Machine-learning estimates for possibly hypothetical materials (not simulated directly)

compound  theory  remark  Schottky barrier Φ_n [eV]
Si(111)/Nb2AlC interface, with Li segregated at the interface  ML-r2SCAN with HSE06 band edges  this method failed a lab check  0.31